Estimates from a network trained on simulations for materials that may not exist (not first-principles results).

* non-crystalline aluminum gallium oxide (Ga/(Al+Ga) = 0.46): ML-r²SCAN (remark: a learned potential made the glass) formation energy -2.72 eV/atom
* amorphous Si69Mg31 oxide: ML-r²SCAN (remark: a learned potential made the glass) formation energy -2.91 eV/atom
* non-crystalline Ge–Si–Sb–Te–Se (43 at.% Ge, 11 at.% Si, 3 at.% Sb, 35 at.% Te and 8 at.% Se): ML-r2SCAN+D3 (remark: a learned potential made the glass) formation energy 0.04 eV/atom
* amorphous Mo38Si36Y26 oxynitride with 30% N: ML-r²SCAN (remark: a learned potential made the glass) formation energy -2.40 eV/atom
* amorphous Al47Se29La24 oxide: ML-r²SCAN (remark: a learned potential made the glass) formation energy -2.80 eV/atom
* non-crystalline Si–As–Te–Se (12 at.% Si, 22 at.% As, 36 at.% Te and 30 at.% Se): ML-r2SCAN+D3 (remark: a learned potential made the glass) formation energy -0.05 eV/atom
* non-crystalline MgSiScOx (Mg:Si:Sc = 66:29:5): ML-r²SCAN (remark: a learned potential made the glass) formation energy -2.95 eV/atom
* non-crystalline Ga–Ge–Te–S (3 at.% Ga, 8 at.% Ge, 47 at.% Te and 42 at.% S): ML-r2SCAN+D3 (remark: a learned potential made the glass) formation energy -0.02 eV/atom